Machine-learning estimates for real and hypothetical materials

According to ML-r2SCANh, RaBi2O4 (C2/c) has a clamped-ion dielectric permittivity ε(∞) of 4.01.
According to ML-r2SCAN+rVV10 with HSE06 band edges, La2Zr2O7(110) with a VH2(110) overlayer (remark: this method failed a lab check) has a Schottky barrier height for electrons of 1.56 eV.
According to ML-DFT (r2SCAN), NiTi deposited on a-HfO2, interfacial oxygen 7 nm⁻² (remark: a learned potential made the glass) has a rigid work of separation of 3.81 J/m^2.
At the ML-DFT (r2SCAN) level, Mn7Te3O2 (I4/mmm) shows a modulus of elasticity in shear of 25.0 GPa.
At the ML-DFT (r2SCAN) level, Ti7NbV7CrMo8 (P-6m2) shows a bulk modulus K of 175 GPa.
According to ML-DFT (r2SCAN), Mn6Ni4Pd3Ru2Rh (C2/m) has an enthalpy of formation of -0.19 eV per atom.
At the ML-r2SCAN+rVV10 level, AgTaWS4 (Cmcm) shows an estimated energy gap of 0.35 eV.
According to ML-DFT (r2SCAN), TaCu deposited on a-HfO2 (remark: a learned potential made the glass) has a rigid work of separation of 2.00 J/m^2.
At the ML-DFT (r2SCAN) level, K2Sr(PbO3)2 (R-3m) shows a static dielectric constant ε0 of 11.7.
At the ML-r2SCAN+rVV10 level, amorphous Al87Pb13 oxide (remark: a learned potential made the glass) shows an E of 120 GPa.
According to ML-DFT (r2SCAN), BaPtSn2Ge (I4mm) has an estimated energy gap of 0.00 eV.
At the ML-r2SCAN and r2SCAN+rVV10 level, Y2Mn2Te5 (P-4m2) shows a static dielectric constant ε0 of 15.4.